Values estimated by a neural network.

| formula | theory | remark | φBn [eV] |
|---|---|---|---|
| tetragonal NbP(103) deposited on monoclinic Cu2SiS3(010) | ML-r2SCAN+rVV10 with HSE06 band edges | this method failed a lab check | 1.6 |